Machine-learning estimates, not calculations

Within ML-predicted r2SCAN, Hf migration by the interstitial mechanism in YOF in R-3m (rhombohedral, charge +4) is found to have a migration barrier of 2.43 eV.
Within surrogate r2SCAN, Asᵢ migration in ordered ferroelectric ZrHfO₄ in Pc (triply positive) is found to have a migration barrier of 1.98 eV.
Within estimated r2SCAN, Ti-vacancy-assisted migration of Ti-site K in hcp Ti in P6₃/mmc is found to have a migration barrier of 1.16 eV.
Within ML-predicted HSE06, the W_Hf–V_Si pair in zircon-type HfSiO₄ is found to have an E_bind (energy cost of separating the pair) for W_Hf•• + V_Si′′′′ ⇌ (W_Hf–V_Si)′′ of 3.86 eV.
The Liᵢ–Mnᵢ pair in monoclinic HfO₂ was studied in estimated HSE06 (remark: shallow levels aren't counted), where its double donor level (+/2+) above Ev equals 3.22 eV.
Pᵢ migration in ZnTe (triply positive) was studied in ML-predicted r2SCAN, where its migration barrier equals 0.92 eV.
The Cu_Sn–Nb_Sn pair in rutile SnO₂ was studied in estimated HSE06, where its E_bind (energy cost of separating the pair) for Cu_Sn× + Nb_Sn• ⇌ (Cu_Sn–Nb_Sn)• equals 0.56 eV.
The As_Si–Sc_Si pair in alpha-quartz SiO₂ was studied in estimated HSE06 (remark: shallow levels aren't counted), where its transition level (2-/0) below Ec equals 2.42 eV.
The W_Ga–Niᵢ pair in CuAu-I ordered GaInAs₂ in P4̄m2 (ordered mixed crystal) was studied in ML-HSE06, where its E_bind (energy cost of separating the pair) for W_Ga•• + Niᵢ× ⇌ (W_Ga–Niᵢ)•• equals 0.06 eV.
The C_Si–Ti_Si pair in 4H-SiC was studied in ML-HSE06, where its E_bind (energy cost of separating the pair) for C_Si× + Ti_Si× ⇌ (C_Si–Ti_Si)× equals 0.07 eV.
Within ML-HSE06, Al on C's site next to Te on C's site in C in Fd-3m (remark: shallow levels aren't counted) is found to have a donor level (0/+) above Ev of 4.21 eV.
Within surrogate HSE06, the La_Zn–V_S pair in zinc-blende ZnS in F4̄3m is found to have an E_bind (energy cost of separating the pair) for EF = Ev + Eg/2 of 0.89 eV.
Within estimated HSE06, the P_In–Kᵢ pair in bixbyite In₂O₃ is found to have an E_bind (energy cost of separating the pair) for neutral pair from neutral constituents of 0.59 eV.
Within estimated HSE06, the Sc_Al–Naᵢ pair in α-Al₂O₃ (remark: shallow levels aren't counted) is found to have a transition level (-/+) above Ev of 7.02 eV.
The Cuᵢ–Fᵢ pair in rutile (TiO₂) was studied in ML-predicted HSE06 (remark: shallow levels aren't counted), where its triple donor level (2+/3+) above Ev equals 0.32 eV.
Within surrogate HSE06, the Y_Cd–V_Cd pair in CdTe (remark: shallow levels aren't counted) is found to have a transition level (-/+) above Ev of 0.34 eV.